Predictions of a model fitted to DFT for materials that may not exist.

| Crystal | Space group | Case | Method | Result |
|---|---|---|---|---|
| (001) W$_5$PdRu$_6$ surface | Immm | - | ML-r²SCAN | r²SCAN ΔE$_{ads}$(H) -0.76 eV |
| (010) Ba$_2$AlGaS$_5$ surface | Imma | - | an ML model of the study of adsorption in HSE06 (starting from r2SCAN's structures) | HSE06 ΔE$_{ads}$(F) 0.34 eV |
| (011) Zr$_3$PdBi$_7$ surface | Pnma | - | ML-BEEF-vdW, on RPBE's structures | adsorption energy ΔE$_{ads}$ of CO calculated with the BEEF-vdW functional -1.25 eV |
| (0001) CsGa surface | R-3m | - | ML-RPBE | RPBE-calculated hydrogen adsorption energy ΔE_H* 0.10 eV |
| (11-20) Bi$_3$AlTe$_6$ surface | R3m | - | ML-RPBE | RPBE-calculated hydrogen adsorption energy ΔE_H* 0.33 eV |
| (100) CuZn$_2$Ga surface | Pmmn | - | ML-RPBE | RPBE-calculated nitrogen adsorption energy ΔE_N* 1.04 eV |
| (001) Ca$_2$Cu$_3$ surface | Cmcm | - | ML-RPBE | RPBE-calculated oxygen adsorption energy ΔE_O* -1.59 eV |
| (112) CaCu$_6$F$_2$ surface | P4/mmm | - | ML-RPBE | RPBE-calculated hydrogen adsorption energy ΔE_H* -0.16 eV |
| (001) Zn$_2$CdGeSe$_4$ surface | I-42m | - | an ML model of the study of adsorption in HSE06+D4 (starting from r2SCAN's structures) | energy change on chlorine adsorption using the HSE06 hybrid functional with Grimme's D4 dispersion -0.20 eV |
| (001) MgCo$_2$Rh$_2$B surface | Cmm2 | - | an ML model of the study of adsorption in HSE06+D4 (starting from r2SCAN's structures) | energy change on oxygen adsorption using the HSE06 hybrid functional with Grimme's D4 dispersion -0.51 eV |
| (201) Ti$_{25}$CoSe$_{17}$S surface | P4/mbm | - | an ML model of the study of adsorption in HSE06 (starting from r2SCAN's structures) | HSE06 ΔE$_{ads}$(N) -2.41 eV |
| (312) Ca$_3$Au$_2$Sb$_2$ surface | C2/m | - | ML-RPBE | RPBE-calculated oxygen adsorption energy ΔE_O* -0.52 eV |
| (10-11) WAs surface | P6$_3$mc | - | ML-r²SCAN | r²SCAN ΔE$_{ads}$(O) -1.13 eV |
| (103) Y$_3$HfCuPt$_3$Au$_3$ surface | Pmm2 | - | ML-RPBE | RPBE-calculated nitrogen adsorption energy ΔE_N* -0.30 eV |
| CrGa18Pd | R-3m | (01-12) surface | ML-RPBE | RPBE-calculated carbon adsorption energy ΔE_C* 3.22 eV |
| K5ErB4Mo2Se6O28 | No. 121 | (102) facet | ML-RPBE | RPBE-calculated hydrogen adsorption energy ΔE_H* -0.31 eV |
| (100) TiPdZn$_6$ surface | Fm-3m | - | an ML model of the study of adsorption in HSE06 (starting from r2SCAN's structures) | adsorption energy E$_{ads}$ of CO calculated with the HSE06 hybrid functional -1.58 eV |
| (001) HfGeSe$_3$ surface | Pnma | - | ML-RPBE | RPBE-calculated nitrogen adsorption energy ΔE_N* 1.82 eV |
| (0001) Ta$_3$Re$_{19}$P$_3$Os$_2$Ru$_2$ surface | P3m1 | - | ML-r²SCAN | r²SCAN ΔE$_{ads}$(F) -0.72 eV |
| (110) MgBi$_2$O$_4$ surface | P4$_1$22 | - | an ML model of the study of adsorption in HSE06 (starting from r2SCAN's structures) | HSE06 ΔE$_{ads}$(H) 0.00 eV |
| (130) V$_7$SbO$_{20}$ surface | Cmcm | - | an ML model of the study of adsorption in HSE06+D4 (starting from r2SCAN's structures) | energy change on hydrogen adsorption using the HSE06 hybrid functional with Grimme's D4 dispersion -1.52 eV |
| (001) PdIn$_7$ surface | Pmma | - | ML-RPBE | RPBE-calculated hydrogen adsorption energy ΔE_H* 0.50 eV |
| Ni3TiN | Pm-3m | (100) surface | an ML model of the study of adsorption in HSE06+D4 (starting from r2SCAN's structures) | energy change on sulfur adsorption using the HSE06 hybrid functional with Grimme's D4 dispersion -2.76 eV |
| InSi | Pnma | (011) surface | ML-r²SCAN | r²SCAN ΔE$_{ads}$(O) -0.68 eV |